{"compound": "(112)-oriented BaSr2RuO5 surface", "space_group": "Immm, no. 71", "method": "ML-RPBE", "E_ads(N) from RPBE [eV]": 0.6}
{"compound": "(210)-oriented In8BiAs7 surface", "space_group": "F-43m, no. 216", "method": "an ML model of the study of adsorption in HSE06+D4 (starting from r2SCAN's structures)", "ΔE_S* (HSE06+D4) [eV]": -0.3}